# Learned estimates of DFT results (not calculations)

ML-r2SCAN+D4 run on SbS2 (P21/m) finished: bulk modulus = 26.3 GPa
ML-r2SCAN meta-GGA run on intermetallic LaLuGa6Rh4 (Cc) finished: predicted band gap = 0.00 eV
ML-r2SCAN meta-GGA run on lutetium molybdenum sulfide LuMo6S8 (C2/m), (111) face finished: surface energy = 0.66 J/m2
ML-r2SCAN meta-GGA run on amorphous CuSi (atomic ratio Cu:Si = 51:49) (remark: a learned potential made the glass) finished: formation energy = 0.14 eV/atom
ML-r2SCAN meta-GGA run on HfO2 with a crystalline HfTaC2 metal gate (remark: a learned potential made the glass; this method failed a lab check) finished: effective work function = 3.87 eV
an ML model of a dielectric-dependent hybrid with spin–orbit coupling run on SrSnO3/AgTaO3 on SrTiO3(001) (remark: this method failed a lab check) finished: hole barrier from the first layer into the second = -1.26 eV
ML-r2SCAN meta-GGA run on rubidium scandium fluoride Rb2ScF5 (C2/c) finished: formation energy = -3.67 eV/atom
ML-r2SCAN+U run on Ni2TiSi2O8 (P21) finished: shear modulus = 68 GPa
ML-r2SCAN meta-GGA run on SrLiB3Te6 (Imm2) (remark: without LO-TO splitting) finished: highest zone-center phonon = 753 cm-1
ML-r2SCAN+rVV10 run on scandium zirconium sulfide Sc2Zr3S9 (R-3m) finished: electron effective mass = 0.75 m_e
ML-r2SCAN meta-GGA run on P (P63/mmc), dilute Bi solute finished: heat of solution from its element = 1.59 eV
ML-r2SCAN+rVV10 with HSE06 band edges run on TiSi (110) deposited on AlAs (100) (remark: this method failed a lab check) finished: electron barrier = 1.11 eV
ML-r2SCAN meta-GGA run on molybdenum rhenium sulfide Mo5Re2S2 (P4/mmm) finished: bulk modulus = 125 GPa
ML-r2SCAN meta-GGA run on ZrW3 (Fm-3m) finished: resistivity at 300 K = 7.4 μΩ cm
ML-r2SCAN+rVV10 run on amorphous Al22.4B9.7Ti6.6O61.3 (remark: a learned potential made the glass) finished: Young's modulus = 123 GPa
ML-r2SCAN meta-GGA run on intermetallic Sc6Al25V10Pd3 (P63/mmc) finished: shear modulus = 88 GPa
ML-r2SCAN meta-GGA run on Rb3SiH7 (I-4m2) finished: predicted band gap = 3.34 eV
ML-r2SCAN meta-GGA run on MoFe2Pt8 (C2/m) finished: predicted band gap = 0.00 eV
ML-r2SCAN with hybrid band edges run on Sm0.6Sc0.4O1.2 on a 4H-SiC substrate (remark: a learned potential made the glass; this method failed a lab check; 4f levels left out) finished: electron barrier = -0.13 eV
ML-r2SCAN meta-GGA run on Pt2Ga2Te5 (P3m1), (10-10) surface finished: surface energy = 0.38 J/m2
ML-r2SCAN meta-GGA run on lanthanum aluminum oxide La3AlO6 (R-3) finished: predicted band gap = 4.32 eV
ML-r2SCAN+U and HSE06 run on Be3Mn4Si3O12Se (P-43n) finished: electronic permittivity = 2.98
an ML model of a dielectric-dependent hybrid with spin–orbit coupling run on KNbxSb1−xO3 (x = 0.5)/CaxPb1−xSnO3 (x = 0.5) on BaSnO3(001) (remark: this method failed a lab check) finished: electron barrier from the first layer into the second = -0.18 eV
ML-r2SCAN, quasi-harmonic to first order run on ordered Y3SbTe1.5S0.5 (C2/m) finished: mean linear thermal expansion at 300 K by r2SCAN = 12.0 10⁻⁶/K